formula & space group & case & functional & remark & result \\
\hline
Zn4Te3S & P2 & Zn migration by the vacancy mechanism, charge: 2, path: the easiest & ML-r2SCAN+rVV10 on a learned potential's paths & - & migration barrier E$_m$ 1.01 eV \\
MgFeNi2C & No. 123 & - & ML-DFT-r2SCAN & - & estimated VBM–CBM gap 0.00 eV \\
MgFeGaO4 & Imma & (013) surface & ML-r2SCAN+U & - & surface energy σ 1.58 J m⁻² \\
Sc$_5$Si$_3$ on an InAs(110) substrate & - & - & ML-DFT-r2SCAN & - & specific interfacial energy -0.59 J m⁻² \\
Tl2PaTaO6 & No. 225 & - & ML-DFT-r2SCAN & - & estimated VBM–CBM gap 2.61 eV \\
BBiO$_3$ & Pnma & - & ML-DFT-r2SCAN & - & electron band mass 0.83 mₑ \\
crystalline TaMo on amorphous HfO2 & - & - & ML-DFT-r2SCAN & a learned potential made the glass; this method failed a lab check & effective work function 3.89 eV \\
a-Zr$_{0.5}$Ta$_{0.31}$Si$_{0.13}$Hf$_{0.06}$O$_{2.155}$ & - & - & ML-r2SCAN with HSE06's shift & a learned potential made the glass; this method failed a lab check & estimated optical band gap (Tauc) 4.95 eV \\
TaC(100)/single-layer SnSe contact & - & - & ML-r2SCAN+rVV10 & - & ideal work of separation (unrelaxed) 0.85 J m⁻² \\
Zn4Ni2Ir7Rh & P63/mcm & - & ML-DFT-r2SCAN & - & formation energy from the elements -0.08 eV atom⁻¹ \\
amorphous SiO2/HfO2 with an oxide layer of 75% Ca and 25% In & - & - & ML-DFT-r2SCAN & a learned potential made the glass; this method failed a lab check; the HfO2 is largely crystalline & V$_t$ shift -0.733 V \\
VRh on β-Ga2O3(-201) & - & - & ML-r2SCAN with HSE06 band edges & this method failed a lab check & n-type Schottky barrier -0.01 eV \\